Surrogate-model predictions

| crystal | functional | W_sep [J m⁻²] |
|---|---|---|
| PrOBr(001) (P4/nmm) with a ZnGa2O4(100) (Fd-3m) overlayer | ML-predicted r²SCAN+rVV10 | 1.12 |
| Nb3Ge(100) (Pm-3n) with a NbGe2(10-11) (P6222) overlayer | ML-predicted r²SCAN+rVV10 | 3.85 |